Properties predicted by machine learning for real and hypothetical materials (not first-principles results).

We ran ML-RPBE on the Sc2HfPt3 (0 1 1) surface in Immm, no. 71 and found that its OH adsorption energy (RPBE) is -1.68 eV.
We ran an ML model of the study of adsorption in HSE06+D4 (starting from r2SCAN's structures) on the (100) surface of Nb5Ba4 in I4/m and found that its adsorption energy of hydrogen from HSE06 with the D4 dispersion correction is -0.81 eV.
We ran an ML model of the study of adsorption in HSE06+D4 (starting from r2SCAN's structures) on the Ti3NbCu2Bi2 (1 0 3) surface in P4/nmm, no. 129 and found that its adsorption energy of sulfur from HSE06 with the D4 dispersion correction is -3.19 eV.
When the Ca2CoSi (01-18) surface in R3m, no. 160 is calculated with ML-RPBE, the N adsorption energy (RPBE) is -1.07 eV.
We ran ML-RPBE on the AlCo2Cu8Ni17 (10-11) surface in P3m1, no. 156 and found that its H adsorption energy (RPBE) is -0.43 eV.
When the (11-26) surface of Sn2PTe in R-3m is calculated with ML-DFT (r2SCAN), the r2SCAN-calculated hydrogen adsorption energy ΔE_H is 0.09 eV.
We ran ML-RPBE on the wurtz-kesterite Ag2CdSnS4 (0 1 0) surface and found that its O adsorption energy (RPBE) is 2.20 eV.
We ran an ML model of the study of adsorption in HSE06 (starting from r2SCAN's structures) on the Ti2VCa (0 0 1) surface in P4/mmm, no. 123 and found that its HSE06 adsorption energy of CO is -2.95 eV.
We ran ML-RPBE on the K2Pd2Sb (0001) surface in R-3m, no. 166 and found that its H adsorption energy (RPBE) is 0.01 eV.
When the ordered Hf0.75Ti0.25Ge (1 0 0) surface in Pm-3m, no. 221 is calculated with an ML model of the study of adsorption in HSE06+D4 (starting from r2SCAN's structures), the adsorption energy of fluorine from HSE06 with the D4 dispersion correction is -1.44 eV.
We ran ML-RPBE on the Dy2Mn12Bi7 (21-30) surface in P-6, no. 174 and found that its Cl adsorption energy (RPBE) is -2.06 eV.
We ran ML-DFT (r2SCAN) on the LiY4AlSi2 (0 0 1) surface in C2/m, no. 12 and found that its energy of adsorption of H2O (r²SCAN meta-GGA) is -0.94 eV.